{"compound": "monoclinic WMnSr₂Se₆", "space_group": "P2₁/c, #14", "method": "ML-r2SCAN+U", "predicted E_g [eV]": 0.1}
{"compound": "monoclinic InLi₆N₃", "space_group": "C2/m, #12", "method": "ML-r²SCAN", "predicted E_g [eV]": 2.0}
{"compound": "cubic CuGa₂Zn₆Sr₃", "space_group": "Fm3̄m, #225", "method": "ML-r²SCAN", "predicted E_g [eV]": 0.0}
{"compound": "cubic La₂O₃", "space_group": "Ia3̄, #206", "method": "ML-r²SCAN", "predicted E_g [eV]": 3.9}
{"compound": "MgAl2Se4", "space_group": "Fd-3m", "method": "ML-r2SCAN+rVV10", "predicted E_g [eV]": 2.4}
{"compound": "Y2InAlC", "space_group": "P4/mmm", "method": "ML-r²SCAN", "predicted E_g [eV]": 0.0}
{"compound": "cubic EuLiAsF₆", "space_group": "F4̄3m, #216", "method": "ML-r²SCAN", "predicted E_g [eV]": 0.3}
{"compound": "La15In11CoCu6", "space_group": "P-62m", "method": "ML-r²SCAN", "predicted E_g [eV]": 0.0}
{"compound": "hexagonal Co₃Mn₂O₈", "space_group": "P6₃mc, #186", "method": "ML-r2SCAN+U", "predicted E_g [eV]": 1.2}
{"compound": "monoclinic Ir₃SeSb₅", "space_group": "P2/m, #10", "method": "ML-r²SCAN", "predicted E_g [eV]": 0.0}
{"compound": "CuCr2O7", "space_group": "C2/c", "method": "ML-r2SCAN+U", "predicted E_g [eV]": 1.8}
{"compound": "Sr2Au2BiSb", "space_group": "P-6m2", "method": "ML-r2SCAN+rVV10", "predicted E_g [eV]": 0.0}
{"compound": "monoclinic Zn₄NiY₂Ge₃", "space_group": "P2/m, #10", "method": "ML-r²SCAN", "predicted E_g [eV]": 0.0}
{"compound": "tetragonal Mg₅Mn₂N₈", "space_group": "I4/mmm, #139", "method": "ML-r²SCAN", "predicted E_g [eV]": 0.0}
{"compound": "tetragonal NbSnF₆", "space_group": "I4̄2m, #121", "method": "ML-r2SCAN+rVV10", "predicted E_g [eV]": 1.0}
{"compound": "trigonal MoV₄Ba₇O₂₀", "space_group": "P3m1, #156", "method": "ML-r²SCAN", "predicted E_g [eV]": 3.2}
{"compound": "Ti2SiBi2PtRh2", "space_group": "P-43m", "method": "ML-r²SCAN", "predicted E_g [eV]": 0.0}
{"compound": "Mg2CdBi2", "space_group": "P3m1", "method": "ML-rev-vdW-DF2", "predicted E_g [eV]": 0.0}
{"compound": "rhombohedral SrMoLa₂O₆", "space_group": "R3̄, #148", "method": "ML-r2SCAN+U", "predicted E_g [eV]": 1.6}
{"compound": "triclinic NpHfNa₂I₄F₄", "space_group": "P1̄, #2", "method": "ML-r²SCAN", "predicted E_g [eV]": 0.8}
{"compound": "triclinic Bi₂Ag₃Tl₃Ca₁₀Cs₂Te₂₀", "space_group": "P1, #1", "method": "ML-r²SCAN", "predicted E_g [eV]": 0.7}
{"compound": "tetragonal Al₂Ga₃", "space_group": "P4/mmm, #123", "method": "ML-r²SCAN", "predicted E_g [eV]": 0.0}
{"compound": "monoclinic Mg₇Al₄Sr₃", "space_group": "C2/m, #12", "method": "ML-r²SCAN", "predicted E_g [eV]": 0.0}
{"compound": "monoclinic Os₃Ni₇Sr₂O₁₆", "space_group": "P2₁, #4", "method": "ML-r2SCAN+rVV10", "predicted E_g [eV]": 0.3}